Wherever a method is named below, the value is a machine-learned estimate of what it would give, not a calculation or measurement. Some random noise has been added.

The ML-predicted DFT-r2SCAN result for the relaxed separation work of cadmium(0001) on hafnium carbide (001) with 1.3e15 atoms/cm² of S trapped beneath the film (remark: not checked against measurements) is 1.23 J/m2.
The interfacial segregation energy that ML-predicted DFT-r2SCAN assigns to Ge at a site normally held by Si at an interface site in the vanadium digermanide (CrSi2 type)/silicon(001) stack (remark: an idealized interface) is -0.4 eV.
The ML-predicted r²SCAN+rVV10 number for the impurity-modified work of separation of gold(111) in contact with O-ended PtCoO₂(0001) across an interface containing 2.1 atoms of O per square nanometre (remark: this method has passed no lab check, and failed one on pairs that react) is 0.9 J/m2.
The ML-predicted DFT-HSE06 functional places the Eb (neutral pair from neutral constituents, positive = bound) for interstitial Cr next to interstitial F in CaF2 (Fm-3m) at 6.6 eV.
The value we adopt for the ML-predicted DFT-HSE06 binding energy (positive if they attract) (between neutral defects) of manganese substituting for aluminum next to bismuth substituting for aluminum in 2H-AlN is 1.5 eV.
Checked the ML-predicted r²SCAN+rVV10 relaxed separation work for the ruthenium aluminide (110)-on-magnesium aluminate (001) interface carrying Cl at 8.4 atoms per nm² (remark: this method failed a lab check: a work of adhesion's change between two substrates) and got 0.6 J/m2.
The ML-predicted DFT-r2SCAN prediction for the interfacial work of separation (both surfaces relaxed, impurity retained by the one that binds it more strongly) of an interface holding P at 6.8 atoms per nm² between CuAu(101) and Ru-ended ruthenium monosilicide (111) (remark: not checked against measurements) is 1.1 J/m2.
The ML-predicted DFT-HSE06 prediction for the binding energy (separated minus paired, all defects neutral) of the F_Se substitutional defect adjacent to Sb substituting for Mo in ML molybdenum diselenide is about 2.6 eV.
Going by ML-predicted DFT-r2SCAN, the work of separation (relaxed separated slabs minus the joined interface, per unit area, with the impurity on its preferred side) for silver(001) bonded to V-ended SrVO₃(001) with Cr at 6.9 atoms per nm² in between (remark: not checked against measurements) should be 1.28 J/m2.
With the ML-predicted DFT-r2SCAN functional, the impurity-modified work of separation for an interface holding 1.33 ML of N between gallium(010) and rutile-type titanium dioxide (110) (remark: not checked against measurements) works out to about 0.44 J/m2.
ML-predicted r²SCAN+rVV10 puts the relaxed adhesion energy (work per area to split the interface, minimized over which surface keeps the impurity) for calcium(111) bonded to titanium monosilicide (210) with 5.5 atoms of N per square nanometre in between (remark: this method has passed no lab check, and failed one on pairs that react) at about 1.2 J/m2.
